crystal; space group; system; method; result
CoHf(BO₃)₂; R-3; -; ML-r²SCAN+U; predicted band gap 3.75 eV
Tl₅F₁₂; P2₁/c; -; ML-DFT (r2SCAN); mh 6.2 m0
LiCu₅Zn₄(01-1); P-1; -; ML-DFT (r2SCAN); surface energy γ 1.24 J/m²
fcc copper; -; dilute-limit Al incorporation; ML-DFT (r2SCAN); solution energy relative to the elemental solute -0.76 eV